Estimated by a model fitted to DFT

## NbAs2 (001) on Er2O2Se (0001)
estimated r²SCAN+rVV10 results
remark: this method failed a lab check: work of separation
work of separation W_sep: 1.7 J m⁻²

## Pt3Ge2 (100) on PbI2 (0001) [4H polytype]
estimated r²SCAN+rVV10 results
remark: this method failed a lab check: work of separation
work of separation W_sep: 0.62 J m⁻²

## Au2O3 (010) on OsP2 (001)
estimated r²SCAN+rVV10 results
work of separation W_sep: 3.59 J m⁻²

## c-BN (110) on MgI2 (0001)
estimated r²SCAN+rVV10 results
work of separation W_sep: 0.29 J m⁻²